All values below are estimates from a machine-learned model of what the named method would give, not calculations or measurements. Some random noise has been added.

Estimated DFT (r2SCAN) puts the segregation energy for an extra Al atom between lattice sites at the buried interface of Eu-covered Ge(001) (remark: an idealized interface) at about -3.5 eV.
Property: best-site segregation energy (interface minus semiconductor interior); system: a single Ga atom replacing Ge placed at the Y5Ge3-on-Ge(111) interface (remark: an idealized interface); estimated DFT (r2SCAN) value: about -0.4 eV.
At the estimated DFT (r2SCAN) level, the interfacial work of separation (both surfaces relaxed, impurity retained by the one that binds it more strongly) for the Ru(0001)/Hf-terminated HfB2(0001) interface after the addition of 5.0 atoms of H per square nanometre (remark: not checked against measurements) is about 4.0 J m⁻².
Estimated DFT (r2SCAN) puts the segregation energy per atom (most stable interface position minus a position inside the semiconductor) for an interface between Hf3Ge2 and Si(001) containing Sn on a host lattice site (remark: an idealized interface) at -0.5 eV.
We consider the Mn_Ge–Pt_Ge complex in zinc-blende SiGe (an ordered alloy), for which the estimated hybrid DFT (HSE06) association energy (neutral pair from neutral constituents, isolated defects minus complex) is about 0.6 eV.
Checked the estimated hybrid DFT (HSE06) defect-defect binding energy for substitutional Ge on the Mo site with an extra O atom on the monolayer as its nearest neighbour in monolayer MoSe2 (remark: all defects neutral) and got about 1.2 eV.
The estimated DFT (r2SCAN) functional places the work of separation (relaxed, with the impurity staying on whichever surface gives the lower energy) for Sb(0001) in contact with B-terminated ScB2(11-21) across an interface containing 5.7 atoms of P per square nanometre (remark: not checked against measurements) at about 0.3 J m⁻².
